Within ML-r²SCAN+rVV10, 2L-MoCu₂Se₄ (remark: this method failed a lab check) is found to have a work of separation of 0.316 J/m².

Within ML-r²SCAN+rVV10 with HSE06 band edges, substitutional S on the P site in SiP (space group Cmc2₁) (in the growth that favours it most) (remark: further charges may be stable) is found to have a formation energy with Fermi level in mid gap of 0.96 eV.

GdErIn₂O₄(211) surface (space group I4/mmm) was studied in ML-r2SCAN meta-GGA, where its surface energy equals 0.63 J/m2.

Within an ML model of a dielectric-dependent hybrid + SOC, YAl0.25In0.75O3/KNbO3 on PbTiO3(001) (remark: this method failed a lab check) is found to have a hole barrier from the first layer into the second of 0.03 eV.